{"formula": "Ir1 Mn1 Ru3 Sb2", "sg": "P-3m1", "xc": "ML-r2SCAN meta-GGA", "interband contribution to ε_2 at 5 eV": 10.0}
{"formula": "Ag2ZrS3", "sg": "Cmc21", "case": "Bi on Zr's site", "xc": "ML-r2SCAN, against HSE06's band edges", "depth ΔE of the deepest defect level from the closer of E_c and E_v [eV]": 0.53}
{"formula": "Cu1 In2 Ni2", "sg": "P4/mbm", "xc": "ML-r2SCAN meta-GGA", "Fermi-level density of states [per eV per atom]": 0.453}
{"formula": "Ag1 Se2 Y1", "sg": "R-3m", "xc": "ML-r2SCAN+rVV10 and r2SCAN", "conduction-band polaron binding energy [meV]": 32}